Estimates, from a fitted model

For each compound: ML-estimated thermal expansion coefficient [10⁻⁶/K]; ML-estimated hardness [HV]; ML-estimated volume per atom [Å³]; ML-estimated formation enthalpy per atom [eV per atom]; ML-estimated Young modulus [GPa]
K3GaAs2 is 28.1 154 32.1 -0.58 25.0
Ba5Mg6Sb2F32 is 19.4 216 13.49 -3.6 67
NaZn0.95Mg0.05P is 24.6 345 19.63 -0.54 68
FeTeO4 is 8.2 803 11.92 -1.4 154
tetragonal CoHf2 (I4/mcm) is 10.9 673 18.02 -0.34 100
Mg0.04Ni1.96GeO4 is 9.1 1030 9.95 -1.6 213
NaRh2 is 13.5 318 16.43 0.01 132
Nd2Mo4O11 is 8.4 831 12.74 -2.6 168
Ce2Re3B7 is 6.5 2089 11.62 -0.59 328
Er2.1CoMg2.9 is 15.4 261 23.0 -0.16 71
Nb0.1Hf0.9C0.96 is 7.4 2922 12.63 -1.1 452
Ta2Zn2O7 is 6.6 908 12.18 -2.6 173
Ag0.9Sc0.1 is 18.8 188 17.38 -0.11 85
HgI0.7Cl0.3 is 58.3 31.2 32.7 -0.40 19.6
K2BiPMoO8 is 20.8 254 16.11 -2.2 48.7